Machine-learning estimates for materials that may not exist (not first-principles results):

[ML-r²SCAN] amorphous SiO2/HfO2 with an oxide layer of 75% Ba and 25% Po (remark: a learned potential made the glass; this method failed a lab check; the HfO2 is largely crystalline): threshold-voltage change (ΔV_TH) = -1.34 V
[ML-r²SCAN] trigonal K3AgCr2O8 (P-3m1): predicted E_gap = 2.4 eV
[an ML model of the study of a defect (r2SCAN+rVV10, against HSE06's band edges)] orthorhombic CuZnBeGaS4 (P2221), P_S (remark: further charges may be stable): ΔE_f of the defect at midgap under optimal growth conditions for its formation = 0.6 eV
[ML-HSE] tetragonal Sr4Bi2O (I4/mmm): predicted E_gap = 1.4 eV
[ML-RPBE] Hf4Ge2N3 (Pbcm), (100) surface: DFT-RPBE adsorption energy E_ads of O = -1.2 eV
[ML-r²SCAN] tetragonal LaMg8Ir4 (I4/mmm): free-carrier plasma frequency = 3.7 eV
[ML-r2SCAN+rVV10] amorphous Hf55Ba33Al7Ni5 oxide (remark: a learned potential made the glass): gravimetric density = 7.2 g/cc
[ML-r2SCAN+rVV10] monoclinic ZnAl3As3Te (Cm): predicted E_gap = 1.8 eV